Machine-learning estimates for known or invented materials (not simulated directly):

Task: estimate the ML-r2SCAN+SOC result for ordered K0.8Na0.2H [R-3m].
Answer: coefficient α of the SOC-induced valence-band spin splitting 0.0000 eV Å

Q: What does ML-r2SCAN+SOC give for InNbNaRb2I10 [P1]?
A: The coefficient α of the SOC-induced valence-band spin splitting is 0.1575 eV Å.

Q: What does ML-r2SCAN+SOC give for K9Cs3I4Cl8 [P-3m1]?
A: The coefficient α of the SOC-induced valence-band spin splitting is 0.0000 eV Å.

Q: What does ML-r2SCAN+SOC give for CaNd2O4 [Cmcm]?
A: The coefficient α of the SOC-induced valence-band spin splitting is 0.0000 eV Å.

Q: What does ML-r2SCAN+SOC give for In5Cs9As8 [Ccce]?
A: The coefficient α of the SOC-induced valence-band spin splitting is 0.0000 eV Å.

Task: estimate the ML-r2SCAN+SOC result for Sc7YTe14S2 [C2/c].
Answer: coefficient α of the SOC-induced valence-band spin splitting 0.0000 eV Å

Q: What does ML-r2SCAN+SOC give for C10H9BrRu [P21/m]?
A: The coefficient α of the SOC-induced valence-band spin splitting is 0.0000 eV Å.

Q: What does ML-r2SCAN+SOC give for Hf3Zn2Po8 [Cm]?
A: The coefficient α of the SOC-induced valence-band spin splitting is 0.6786 eV Å.